SrLaCuSe₂S (space group Cmcm, orthorhombic); ML-r2SCAN; conduction-band effective mass 0.67 m_0
C14H14F2N2NiO10S2 (space group P-1); ML-r2SCAN+rVV10; conduction-band effective mass 8.9 m_0
NiTiGeO₅ (space group Cc, monoclinic); ML-r2SCAN+U; conduction-band effective mass 2.8 m_0
AuAlWO6 (space group P-1), carriers: electrons; ML-HSE06 with spin-orbit coupling where it matters, over all directions; conduction-band effective mass 1.69 m_0
BaTiV₂O₆ (space group Cmc2₁, orthorhombic); ML-r2SCAN+U; conduction-band effective mass 9.8 m_0
Rh₂Se₂IBr (space group Cm, monoclinic); ML-r2SCAN+rVV10; conduction-band effective mass 0.44 m_0
Cs₂NaAsBr₆ (space group Fm3̄m, cubic); ML-r2SCAN+rVV10; conduction-band effective mass 0.47 m_0
BiNb₇O₁₉ (space group P6₃22, hexagonal); ML-r2SCAN; conduction-band effective mass 3.1 m_0
NaSr₄Bi₃O₁₂ (space group Im3̄m, cubic); ML-r2SCAN; conduction-band effective mass 0.39 m_0
distrontium cerate (space group Pbam, orthorhombic); ML-r2SCAN; conduction-band effective mass 39 m_0
Na12Sn4GeI4Cl18 (space group P2221); ML-r2SCAN; conduction-band effective mass 1.08 m_0
CuScSe₂ (space group Pnma, orthorhombic); ML-r2SCAN+rVV10; conduction-band effective mass 0.97 m_0
Mg₆Ga₇Bi₃O₂₃ (space group P1, triclinic); ML-r2SCAN; conduction-band effective mass 1.07 m_0
RbZn₂(AlO₃)I₂ (space group R32, rhombohedral); ML-r2SCAN; conduction-band effective mass 0.36 m_0
RbY(SO₄)₂ (space group P3̄, trigonal); ML-r2SCAN; conduction-band effective mass 2.23 m_0
PbTi3O8 (space group P2); ML-r2SCAN; conduction-band effective mass 1.34 m_0
CsPtRuO6 (space group P-1); ML-r2SCAN; conduction-band effective mass 4.5 m_0
TiWN₄H₂ (space group Pm, monoclinic); ML-r2SCAN+rVV10; conduction-band effective mass 0.96 m_0
Mn₂Sc₂O₇ (space group P4̄2₁m, tetragonal); ML-r2SCAN+U; conduction-band effective mass 0.93 m_0
Pb₅O₂(NbO₄)₂ (space group P1̄, triclinic); ML-HSE06 with spin-orbit coupling where it matters, over all directions; conduction-band effective mass 1.14 m_0
Tl4AlBr5 (space group I-42m); ML-r2SCAN+rVV10; conduction-band effective mass 0.53 m_0
CaGa2Cl8 (space group I41/acd); ML-r2SCAN+rVV10; conduction-band effective mass 0.59 m_0
ScCrSi₃N₆ (space group Pmn2₁, orthorhombic); ML-r2SCAN; conduction-band effective mass 3.1 m_0
TlSb₂O₆ (space group C2/m, monoclinic); ML-r2SCAN; conduction-band effective mass 0.58 m_0
CsZnPSe4 (space group I-4); ML-r2SCAN+rVV10; conduction-band effective mass 1.23 m_0
CsK₂RbNa₄Br₈ (space group Cm, monoclinic); ML-r2SCAN+rVV10; conduction-band effective mass 0.38 m_0
CsSrNp₂O₇ (space group I4mm, tetragonal); ML-r2SCAN; conduction-band effective mass 2.8 m_0
V(OH)₂ (space group P3̄m1, trigonal); ML-r2SCAN+U; conduction-band effective mass 0.77 m_0
Rb₂Ni(H₂P₂O₇)₂·2H₂O (space group P1̄, triclinic); ML-r2SCAN+U; conduction-band effective mass 26.6 m_0
C₆H₁₃NO₄ (space group P2/c, monoclinic); ML-r2SCAN+rVV10; conduction-band effective mass 4.7 m_0
Ba2TcF8 (space group C2/m); ML-r2SCAN; conduction-band effective mass 29 m_0
C₁₁H₁₄N₂O₆S (space group P2₁, monoclinic); ML-r2SCAN+rVV10; conduction-band effective mass 7.1 m_0